# A fitted model's guesses for known or invented materials

We ran ML-r²SCAN+U on In$_2$AlMg$_2$F$_{13}$ [Fmm2] and found that its longitudinal sound speed is 5.94 km/s. When Fe$_6$La$_{16}$P$_9$S$_5$ [P-3m1] is calculated with ML-r2SCAN, the longitudinal sound speed is 4.83 km/s. We ran ML-r2SCAN on ZrCo4Ge [F-43m] and found that its longitudinal sound speed is 5.14 km/s. We ran ML-r2SCAN on GaZn$_2$Sr$_2$ [P4/mbm] and found that its longitudinal sound speed is 3.58 km/s.